Machine-learning estimates, not calculations

crystal & system & functional & E$_b$ (neutral defects, positive if bound) [eV] \\
\hline
zinc-blende GaP & defect pair of gallium-site sodium and an interstitial lithium atom & ML-estimated HSE & 2.74 \\
4H-SiC & defect pair of carbon-site chlorine and carbon-site nitrogen & ML-predicted HSE & 1.12 \\